Estimates for ideal, clean interfaces

Crystal  Theory  Remark  Work of separation [J/m²]
Fm-3m LiCl(100) on P4/nmm LaCuOS(001)  ML-predicted r²SCAN+rVV10  -  0.53
IrO$_{2}$(101)/Nb$_{5}$Se$_{4}$(110) interface  ML-predicted r²SCAN+rVV10  -  2.3
ZnP$_{2}$(001)/Cu$_{2}$ZnSnSe$_{4}$(100) interface  ML-predicted r²SCAN+rVV10  -  0.82
ScPd$_{3}$(111)/Ta(111) interface  ML-predicted r²SCAN+rVV10  -  4.05
Na(100)/ThRh$_{3}$(100) interface  ML-predicted r²SCAN+rVV10  -  1.8
Ba(110) on SiO2(110) (rutile structure)  ML-predicted r²SCAN+rVV10  this method failed a lab check: a work of adhesion's change between two substrates  1.19
Hf(0001)/LaYO$_{3}$(100) interface  ML-predicted r²SCAN+rVV10  this method failed a lab check: work of separation  2.21
Mo$_{3}$Te$_{4}$(01$\bar{1}$2)/MgAg(110) interface  ML-predicted r²SCAN+rVV10  -  0.92
Zn(0001) bonded to SiC(11$\bar{2}$0) (4H type)  ML-predicted r²SCAN+rVV10  this method failed its lab check  1.71
I-42m V3S(100) on P6/mmm MgB2(10-11)  ML-predicted r²SCAN+rVV10  -  3.28
YRh$_{2}$(111)/CaGe$_{2}$O$_{5}$(010) interface  ML-predicted r²SCAN+rVV10  this method failed a lab check: work of separation  1.63
LiTl(110)/TmAu(111) interface  ML-predicted r²SCAN+rVV10  -  1.6